Machine-learning estimates, not calculations

surrogate HSE06 run on Ga1 In1 O4 Zn1 (P2/m), In-site Sn paired with Zn-site Ti, ordered arrangement of the alloy atoms finished: pair binding energy (isolated defects minus complex) for EF = Ev + Eg/2 = -0.57 eV
surrogate HSE06 run on anatase TiO2, Ti-site Ca paired with O-site Ga finished: pair binding energy (isolated defects minus complex) for (Ca_{Ti}–Ga_{O})^-2 from Ca_{Ti}^-2 + Ga_{O}^0 = 0.27 eV
ML-predicted HSE06 run on beta-SiC, antisite C on the Si sublattice paired with a Fe interstitial defect finished: pair binding energy (isolated defects minus complex) for p-type limit, EF = Ev = 1.91 eV
ML-estimated HSE06 run on baddeleyite-type HfO2, Li interstitial defect paired with a native O interstitial finished: pair binding energy (isolated defects minus complex) for EF = Ev + Eg/2 = 0.98 eV
surrogate HSE06 run on molybdenite (MoS2) (P63/mmc), Mo-site Be paired with S-site P finished: pair binding energy (isolated defects minus complex) for (Be_{Mo}–P_{S})^-1 from Be_{Mo}^0 + P_{S}^-1 = 1.14 eV
estimated HSE06 run on BN (F-43m), C on N's site next to Mo on B's site finished: pair binding energy (isolated defects minus complex) for (C_{N}–Mo_{B})^0 from C_{N}^-1 + Mo_{B}^+1 = 1.47 eV
ML-predicted HSE06 run on fluorite CeO2, Ce-site In paired with Ce-site Sn finished: pair binding energy (isolated defects minus complex) for EF = Ev + Eg/2 = 0.24 eV
surrogate HSE06 run on 2H-WSe2 (P63/mmc), W-site Hf paired with a H interstitial defect finished: pair binding energy (isolated defects minus complex) for (Hf_{W}–H_{i})^0 from Hf_{W}^-1 + H_{i}^+1 = 0.73 eV
ML-predicted HSE06 run on alpha-quartz SiO2, Si-site Sn paired with a C interstitial defect finished: pair binding energy (isolated defects minus complex) for (Sn_{Si}–C_{i})^+1 from Sn_{Si}^0 + C_{i}^+1 = 0.59 eV
ML-estimated HSE06 run on bixbyite In2O3, In-site Mo paired with a N interstitial defect finished: pair binding energy (isolated defects minus complex) for (Mo_{In}–N_{i})^+4 from Mo_{In}^+3 + N_{i}^+1 = -0.91 eV
surrogate HSE06 run on sphalerite-type CdTe, Te-site C paired with Cd-site Sn finished: pair binding energy (isolated defects minus complex) for p-type limit, EF = Ev = 0.7 eV
estimated HSE06 run on sinoite (Si2N2O), Si-site W paired with a H interstitial defect finished: pair binding energy (isolated defects minus complex) for (W_{Si}–H_{i})^-2 from W_{Si}^-1 + H_{i}^-1 = 0.06 eV
ML-estimated HSE06 run on rutile SnO2 (P42/mnm), Hf on Sn's site next to Hf on Sn's site finished: pair binding energy (isolated defects minus complex) for n-type limit, EF = Ec = 0.15 eV
ML-HSE06 run on cubic GaAs, Ga-site W paired with Ga-site W finished: pair binding energy (isolated defects minus complex) for (W_{Ga}–W_{Ga})^0 from W_{Ga}^0 + W_{Ga}^0 = 0.64 eV
ML-HSE06 run on monoclinic ZrO2 (P21/c), O-site P paired with Zr-site Ta finished: pair binding energy (isolated defects minus complex) for (P_{O}–Ta_{Zr})^-1 from P_{O}^-1 + Ta_{Zr}^0 = 0.38 eV
estimated HSE06 run on Hf1 O4 Zr1 (Pc), Zr-site Ge paired with Hf-site Mg, ordered arrangement of the alloy atoms finished: pair binding energy (isolated defects minus complex) for Fermi level at the host's own trapped hole's level = 0.49 eV